Surrogate-model predictions

Within surrogate r2SCAN+rVV10, the CsF (100) (Fm-3m)/BaZnF4 (010) (Cmc21) interface is found to have a separation work of 0.46 J m⁻².

Within surrogate r2SCAN+rVV10, CuPd (110)/B-type pentoxide-type Ta2O5 (100) (remark: this method failed a lab check: a work of adhesion's change between two substrates) is found to have an ideal work of separation (W_sep) of 1.08 J m⁻².

Pnma Ca2Si(001) on Pnma ThS2(011) was studied in surrogate r2SCAN+rVV10, where its separation work equals 1.37 J m⁻².

Within surrogate r2SCAN+rVV10, P4/mmm CoPt(001) on I-42m Ag2ZnSnS4(001) (remark: this method failed a lab check: work of separation) is found to have a separation work of 2.75 J m⁻².

Within surrogate r2SCAN+rVV10, the Co2Al9 (101) (P21/c)/NiMnSb (111) (F-43m) interface is found to have a separation work of 3.02 J m⁻².

I-42d AgAlSe2(101) on Fd-3m C(110) was studied in surrogate r2SCAN+rVV10, where its separation work equals 1.38 J m⁻².

Within surrogate r2SCAN+rVV10, Cmcm CaTi2O4(001) on I4/mmm MoSi2(001) is found to have a separation work of 1.85 J m⁻².

Fm-3m Ac(111) on Im-3m Cr(110) was studied in surrogate r2SCAN+rVV10, where its separation work equals 2.43 J m⁻².

Within surrogate r2SCAN+rVV10, the Ba3V2O8 (0001) (R-3m)/K2SiF6 (111) (Fm-3m) interface is found to have a separation work of 0.7 J m⁻².

P6/mmm HfB2(11-20) on Pnma Sr2Sn(100) was studied in surrogate r2SCAN+rVV10 (remark: this method failed a lab check: work of separation), where its separation work equals 2.02 J m⁻².

the Fe (110) (Im-3m)/W2C (101) (Pbcn) interface was studied in surrogate r2SCAN+rVV10, where its separation work equals 4.43 J m⁻².

the TiB2 (10-11) (P6/mmm)/Zr3Te (101) (I-4) interface was studied in surrogate r2SCAN+rVV10, where its separation work equals 2.89 J m⁻².

Within surrogate r2SCAN+rVV10, Ag(001) on S-ended Ti2SC(0001) (211 MAX structure) (remark: this method has passed no lab check, and failed one on pairs that react) is found to have an ideal work of separation (W_sep) of 1.63 J m⁻².

Within surrogate r2SCAN+rVV10, the VB2 (10-11) (P6/mmm)/InGaO3 (0001) (P63/mmc) interface (remark: this method failed a lab check: work of separation) is found to have a separation work of 1.47 J m⁻².

Within surrogate r2SCAN+rVV10, Fd-3m YIr2(100) on C2/m Hf2Te(001) is found to have a separation work of 2.47 J m⁻².

Within surrogate r2SCAN+rVV10, the RhTe (10-10) (P63/mmc)/Pd2B (110) (Pnnm) interface is found to have a separation work of 1.47 J m⁻².

Within surrogate r2SCAN+rVV10, P6/mmm YCo5(0001) on P63/mmc Zn(0001) is found to have a separation work of 3.41 J m⁻².

Within surrogate r2SCAN+rVV10, the Cu (100) (Fm-3m)/Cu3Sn (001) (Pmmn) interface is found to have a separation work of 2.47 J m⁻².

Within surrogate r2SCAN+rVV10, the TaN (10-10) (P-6m2)/Li3PO4 (100) (Pnma) interface (remark: this method failed a lab check: work of separation) is found to have a separation work of 0.5 J m⁻².

the Tm (10-10) (P63/mmc)/B6As (01-12) (R-3m) interface was studied in surrogate r2SCAN+rVV10 (remark: this method failed a lab check: work of separation), where its separation work equals 3.62 J m⁻².

the TmOI (001) (P4/nmm)/HfSiO4 (101) (I41/amd) interface was studied in surrogate r2SCAN+rVV10, where its separation work equals 0.37 J m⁻².

Within surrogate r2SCAN+rVV10, the SrNb4O6 (001) (P4/mmm)/Au (110) (Fm-3m) interface is found to have a separation work of 1.72 J m⁻².

R-3m Bi3Se4(0001) on Fm-3m NiSi2(111) was studied in surrogate r2SCAN+rVV10, where its separation work equals 0.8 J m⁻².

the Zr2Se (110) (Pnnm)/Ba2ZnAs2 (010) (Ibam) interface was studied in surrogate r2SCAN+rVV10 (remark: this method failed a lab check: work of separation), where its separation work equals 1.22 J m⁻².

the ScSi (111) (Cmcm)/Ac (110) (Fm-3m) interface was studied in surrogate r2SCAN+rVV10, where its separation work equals 1.49 J m⁻².

Within surrogate r2SCAN+rVV10, the Ta3AlC2 (0001) (P63/mmc)/YH2 (111) (Fm-3m) interface is found to have a separation work of 2.45 J m⁻².

Cmcm VB(010) on P63/mmc Pm(0001) was studied in surrogate r2SCAN+rVV10, where its separation work equals 3.47 J m⁻².

Within surrogate r2SCAN+rVV10, the Ru5Si3 (100) (Pbam)/Zr3AlN (001) (Cmcm) interface is found to have a separation work of 4.38 J m⁻².

Within surrogate r2SCAN+rVV10, the Mn2Au (001) (I4/mmm)/PrSF (001) (P4/nmm) interface (remark: this method failed a lab check: work of separation) is found to have a separation work of 1.43 J m⁻².

Within surrogate r2SCAN+rVV10, the ScAl3 (111) (Pm-3m)/AgScO2 (0001) (R-3m) interface (remark: this method failed a lab check: work of separation) is found to have a separation work of 1.97 J m⁻².

Within surrogate r2SCAN+rVV10, the ZrIr3 (100) (Pm-3m)/NbC (100) (Fm-3m) interface is found to have a separation work of 3.82 J m⁻².

Pnma Nb2C(100) on Fddd Ag2SeO4(001) was studied in surrogate r2SCAN+rVV10 (remark: this method failed a lab check: work of separation), where its separation work equals 4.22 J m⁻².